Estimated by a model fitted to DFT

orthorhombic InPO₄(011) on top of orthorhombic Bi₂SiO₅(100); ML-estimated r2SCAN+rVV10; W_sep 1.37 J/m^2
orthorhombic RuB₂(110) on top of tetragonal TaMoN(001); ML-estimated r2SCAN+rVV10; W_sep 2.07 J/m^2